{"formula": "Al8Ir2Zn", "sg": "C2/m", "xc": "ML-r²SCAN", "reflectance at a wavelength of 450 nm [%]": 56}
{"formula": "BaPd2Sn8", "sg": "C2/m", "xc": "ML-r²SCAN", "reflectance at a wavelength of 450 nm [%]": 66}
{"formula": "AgTiZr", "sg": "Cmcm", "xc": "ML-r²SCAN", "reflectance at a wavelength of 450 nm [%]": 58}
{"formula": "ordered Ta0.8Nb0.2W", "sg": "P4/mmm", "xc": "ML-r²SCAN", "reflectance at a wavelength of 450 nm [%]": 49}